# Machine-learning estimates

With ML-r2SCAN+U, we obtain for Li2PbNiO4 [P2/m] a hole effective mass m_p* of 2.2 m₀.
Calculations on SrZn₃InBiO₇ [Pmn2₁, No. 31] with ML-r2SCAN yield a hole effective mass m_p* of 2.3 m₀.
With ML-r2SCAN, without spin-orbit coupling, averaged at 300 K, over all directions, we obtain for PrSc₂Zn₃As₃O₃ [Cm, No. 8] an average hole effective mass of 0.4 m₀.
With ML-r2SCAN+rVV10, we obtain for Fr₂RuCl₆ [Fm3̄m, No. 225] a hole effective mass m_p* of 10 m₀.